# Properties predicted by machine learning (not simulated directly)

We ran ML-r²SCAN+rVV10 on Y2MgS4 [Fd-3m, cubic] and found that its F_vib(200 K) is 21.0 meV/atom. When CrOF [Cmcm] is calculated with ML-r²SCAN+U, the F_vib(200 K) is 64.7 meV/atom. When CaCdO2 [Pmmn, orthorhombic] is calculated with ML-r²SCAN+U, the F_vib(200 K) is 35.2 meV/atom. We ran ML-r2SCAN meta-GGA on Sr2Cu3O5 [Cmmm, orthorhombic] and found that its F_vib(200 K) is 38.2 meV/atom. When HgCr2Se3S [Imm2] is calculated with ML-r²SCAN+rVV10, the F_vib(200 K) is 8.7 meV/atom. When SrCa2P2 [P-3m1, trigonal] is calculated with ML-r²SCAN+rVV10, the F_vib(200 K) is 11.7 meV/atom. When RbIO2F2 [Pca21] is calculated with ML-r2SCAN meta-GGA, the F_vib(200 K) is 21.7 meV/atom. When HgO (mercury(II) oxide) [P212121, orthorhombic] is calculated with ML-r2SCAN meta-GGA, the F_vib(200 K) is 14.3 meV/atom.